Surrogate-model predictions for possibly hypothetical materials.

[ML-DFT (r2SCAN)] Bi3Te4 (R-3m), (0001) surface: work function = 4.37 eV
[ML-r²SCAN+rVV10] Ag22Cd14Zn8S9 (No. 115), (2 1 1) face: work function = 4.39 eV